Estimates for ideal, clean interfaces

tetragonal Sr2TiO4(001) deposited on hexagonal CuScO2(11-20); ML-predicted r2SCAN+rVV10; work of separation W_sep 1.61 J m⁻²
Mg(0001) on Sc-ended ScB2(11−21) (aluminium diboride structure); ML-predicted r2SCAN+rVV10 (remark: this method has passed no lab check, and failed one on pairs that react); work of separation W_sep 1.42 J m⁻²
Fd-3m LaNi2(100) on Fm-3m Ag(110); ML-predicted r2SCAN+rVV10; work of separation W_sep 2.27 J m⁻²
Fe(110)/Sc-terminated ScB2(11−21) (aluminium diboride structure); ML-predicted r2SCAN+rVV10 (remark: this method has passed no lab check, and failed one on pairs that react); work of separation W_sep 3.39 J m⁻²
tetragonal Hf5Te4(110) deposited on TaN(10-10) [P-6m2]; ML-predicted r2SCAN+rVV10; work of separation W_sep 1.55 J m⁻²
face-centered cubic Pt(110) deposited on cubic AgSbF6(110); ML-predicted r2SCAN+rVV10 (remark: this method failed a lab check: work of separation); work of separation W_sep 0.96 J m⁻²
AgMg(110) on LaAlO3(10−14) (rhombohedral perovskite structure); ML-predicted r2SCAN+rVV10 (remark: this method failed a lab check: a work of adhesion's change between two substrates); work of separation W_sep 1.34 J m⁻²
cubic SrTiO3(100) deposited on orthorhombic AgCuS(010); ML-predicted r2SCAN+rVV10; work of separation W_sep 0.48 J m⁻²